Estimated by a model fitted to DFT

crystal; functional; remark; work of separation [J/m²]
SrP(10-10) on top of BaMgF4(010); surrogate r2SCAN+rVV10; -; 0.87
RbSmSe2(0001) on top of Xe(100); surrogate r2SCAN+rVV10; -; 0.11
P63/mmc Ti(10-10) on P2/c MgWO4(010); surrogate r2SCAN+rVV10; this method failed a lab check: work of separation; 2.81
CuPd(110)/Ti-terminated TiB2(0001) (aluminium diboride type) interface; surrogate r2SCAN+rVV10; this method has passed no lab check, and failed one on pairs that react; 4.93
I4/mcm Zr2Ni(211) on I4/mmm In(110); surrogate r2SCAN+rVV10; -; 2.97
LaOBr(001) on top of PdSe2(001); surrogate r2SCAN+rVV10; -; 0.35
LaSn3(111) on top of Ti3Al(0001); surrogate r2SCAN+rVV10; -; 2.68
Gd2BiO2(001) on top of AgAlSe2(101); surrogate r2SCAN+rVV10; this method failed a lab check: work of separation; 1.91
SrPd5(10-10) on top of SrSn(010); surrogate r2SCAN+rVV10; -; 2.27
PrHg(100) on top of Pb2ZrTiO6(110) [perovskite (100)]; surrogate r2SCAN+rVV10; this method failed a lab check: work of separation; 1.98
P63/mmc AuSn(10-10) on I4/mcm Cr5B3(001); surrogate r2SCAN+rVV10; -; 3.04
Al(001)/LiTaO3(11−20) (lithium niobate type) interface; surrogate r2SCAN+rVV10; this method failed a lab check: a work of adhesion's change between two substrates; 1.17
Pm-3m YPd3(100) on I4/m Ba2CaWO6(110); surrogate r2SCAN+rVV10; this method failed a lab check: work of separation; 2.16
TiSe2(0001) on top of CuRhO2(11-20); surrogate r2SCAN+rVV10; this method failed a lab check: work of separation; 0.88
Mg(10-10) on top of Ru2Si(001); surrogate r2SCAN+rVV10; -; 2.7
Pnnm NiSb2(101) on Fm-3m TiC(100); surrogate r2SCAN+rVV10; -; 1.09